{"formula": "ZrAu₂", "sg": "P6/mmm", "xc": "ML-DFT (r2SCAN)", "√⟨v_F²⟩ [×10⁵ m/s]": 6.4}
{"formula": "Sc2TiN2", "sg": "C2/m", "xc": "ML-DFT (r2SCAN)", "√⟨v_F²⟩ [×10⁵ m/s]": 3.0}
{"formula": "Hf2CrFe9Si2", "sg": "Cmcm", "xc": "ML-DFT (r2SCAN)", "√⟨v_F²⟩ [×10⁵ m/s]": 2.4}
{"formula": "NiAg11Ge8", "sg": "P31m", "xc": "ML-DFT (r2SCAN)", "√⟨v_F²⟩ [×10⁵ m/s]": 7.1}
{"formula": "Sr₄InZn", "sg": "C2/c", "xc": "ML-DFT (r2SCAN)", "√⟨v_F²⟩ [×10⁵ m/s]": 3.2}
{"formula": "Nd₂AgZn₃Ge₄", "sg": "P4̄m2", "xc": "ML-DFT (r2SCAN)", "√⟨v_F²⟩ [×10⁵ m/s]": 8}
{"formula": "Hf₂InB₄PdRh₈", "sg": "P4/mbm", "xc": "ML-DFT (r2SCAN)", "√⟨v_F²⟩ [×10⁵ m/s]": 3.6}
{"formula": "TaMo3", "sg": "Pm-3n", "xc": "ML-DFT (r2SCAN)", "√⟨v_F²⟩ [×10⁵ m/s]": 6.5}
{"formula": "Ba₂Au₂Sb", "sg": "C2/m", "xc": "ML-r2SCAN+rVV10", "√⟨v_F²⟩ [×10⁵ m/s]": 3.3}
{"formula": "Ba7Hf3Zr4Al14Pd7", "sg": "R-3m", "xc": "ML-DFT (r2SCAN)", "√⟨v_F²⟩ [×10⁵ m/s]": 2.6}
{"formula": "La₄RuSeO₂", "sg": "P2/m", "xc": "ML-r2SCAN+rVV10", "√⟨v_F²⟩ [×10⁵ m/s]": 3.1}
{"formula": "Sn₂Ge₈Pd₁₂Pt₃", "sg": "R3̄m", "xc": "ML-DFT (r2SCAN)", "√⟨v_F²⟩ [×10⁵ m/s]": 5.3}
{"formula": "TePd7Pt3Se2", "sg": "Pmm2", "xc": "ML-r2SCAN+rVV10", "√⟨v_F²⟩ [×10⁵ m/s]": 3.6}
{"formula": "LaAlFe₄Ge₅", "sg": "P3̄1c", "xc": "ML-DFT (r2SCAN)", "√⟨v_F²⟩ [×10⁵ m/s]": 2.2}
{"formula": "SrAg₃Zn₈", "sg": "P3m1", "xc": "ML-DFT (r2SCAN)", "√⟨v_F²⟩ [×10⁵ m/s]": 6.5}
{"formula": "Mg2Co2Au3", "sg": "C2/m", "xc": "ML-DFT (r2SCAN)", "√⟨v_F²⟩ [×10⁵ m/s]": 6.0}
{"formula": "In₂NiAg₃Au₂", "sg": "C2/m", "xc": "ML-DFT (r2SCAN)", "√⟨v_F²⟩ [×10⁵ m/s]": 9}
{"formula": "Mn₃ZnSi", "sg": "Pm3̄m", "xc": "ML-DFT (r2SCAN)", "√⟨v_F²⟩ [×10⁵ m/s]": 3.3}
{"formula": "TiCr₆P₄", "sg": "P6̄m2", "xc": "ML-DFT (r2SCAN)", "√⟨v_F²⟩ [×10⁵ m/s]": 1.5}
{"formula": "Sc₂₅Cu₃NiSn₉", "sg": "P4/mmm", "xc": "ML-DFT (r2SCAN)", "√⟨v_F²⟩ [×10⁵ m/s]": 2.0}
{"formula": "SrMn2Si2B", "sg": "P4/mmm", "xc": "ML-DFT (r2SCAN)", "√⟨v_F²⟩ [×10⁵ m/s]": 3.8}
{"formula": "LaIrAl₆", "sg": "P4₃32", "xc": "ML-DFT (r2SCAN)", "√⟨v_F²⟩ [×10⁵ m/s]": 5.8}
{"formula": "Ce₃Ni₂B₂N₃", "sg": "I4/mmm", "xc": "ML-DFT (r2SCAN)", "√⟨v_F²⟩ [×10⁵ m/s]": 2.4}
{"formula": "Sc₂CoGe₂", "sg": "C2/m", "xc": "ML-DFT (r2SCAN)", "√⟨v_F²⟩ [×10⁵ m/s]": 2.4}